Estimates from a network trained on simulations for real and hypothetical materials:

ML-r2SCAN+U run on Ag3CrF8 (space group C222, No. 21) finished: free-carrier plasma frequency = 0.60 eV